Estimates for ideal, clean interfaces

Fm-3m Al(111) on Fm-3m SrTe(100) by ML-estimated r2SCAN+rVV10 (remark: this method failed a lab check: work of separation) -> ideal work of separation 0.48 J/m^2
Ni(001) on Mo-ended MoB2(0001) (rhombohedral MoB2 structure) by ML-estimated r2SCAN+rVV10 (remark: this method has passed no lab check, and failed one on pairs that react) -> ideal work of separation 5.13 J/m^2
Y(0001) on CoSi2(111) (fluorite structure) by ML-estimated r2SCAN+rVV10 (remark: this method has passed no lab check, and failed one on pairs that react) -> ideal work of separation 3.89 J/m^2
CsCl-type ThTe (110)/tetragonal CaO2 (001) interface by ML-estimated r2SCAN+rVV10 (remark: this method failed a lab check: work of separation) -> ideal work of separation 5.81 J/m^2
hexagonal MoN (10-10)/rhombohedral Zr3O (10-11) interface by ML-estimated r2SCAN+rVV10 -> ideal work of separation 3.95 J/m^2
cubic ErSb (100)/orthorhombic Ta5B6 (010) interface by ML-estimated r2SCAN+rVV10 -> ideal work of separation 2.24 J/m^2
cubic YSb (100)/Heusler Co2MnSn (110) interface by ML-estimated r2SCAN+rVV10 -> ideal work of separation 1.79 J/m^2
Fm-3m Mg2Si(111) on Pm-3m SrTiO3(110) by ML-estimated r2SCAN+rVV10 -> ideal work of separation 1.07 J/m^2
I4/m Hf5Te4(110) on Fm-3m Ir2P(100) by ML-estimated r2SCAN+rVV10 -> ideal work of separation 2.91 J/m^2
L12 Ni3Si (100)/rock-salt TbTe (100) interface by ML-estimated r2SCAN+rVV10 -> ideal work of separation 2.57 J/m^2
cubic ScPt (111)/orthorhombic V2MoO8 (010) interface by ML-estimated r2SCAN+rVV10 (remark: this method failed a lab check: work of separation) -> ideal work of separation 4.31 J/m^2
Im-3m Li(100) on P6/mmm NbB2(11-20) by ML-estimated r2SCAN+rVV10 -> ideal work of separation 2.56 J/m^2